These calculated values have been blurred a little, so none is exact.

Next is Tc in hcp Co at 400 K, where approximate r2SCAN puts the segregation energy at the deepest site at about 0.03 eV.
For Ga-doped Ni at 450 K, the segregation energy at the deepest site at the approximate r2SCAN level of theory is -0.3 eV.
If you need the segregation energy at the deepest site for potassium in hexagonal close-packed cobalt at 800 K, approximate r2SCAN gives -1.70 eV.
At the approximate r2SCAN level, the segregation energy at the deepest site for Bi-doped Mo at 450 K is about -1.8 eV.
The short answer is that the approximate r2SCAN segregation energy at the deepest site for Al-doped Pt at 750 K is about -0.25 eV.
Q: What is the approximate r2SCAN segregation energy at the deepest site for Ir-doped Pd at 400 K? A: about 0.02 eV.
Applied to Cd in Au at 850 K, approximate r2SCAN gives the segregation energy at the deepest site as 0.0 eV.
The value we adopt for the approximate r2SCAN segregation energy at the deepest site of Zn-doped Ta at 800 K is about -0.9 eV.
The approximate r2SCAN prediction for the segregation energy at the deepest site of N-doped Ni at 650 K is -0.89 eV.
For Tl-doped W at 900 K, approximate r2SCAN gives the segregation energy at the deepest site as about -2.34 eV.
Approximate r2SCAN segregation energy at the deepest site for Ir-doped W at 600 K: -2.1 eV.
Based on approximate r2SCAN, the segregation energy at the deepest site for Ti-doped Rh at 400 K is estimated at about -0.4 eV.
Next is Sb-doped Cu at 600 K, where approximate r2SCAN puts the segregation energy at the deepest site at -1.28 eV.
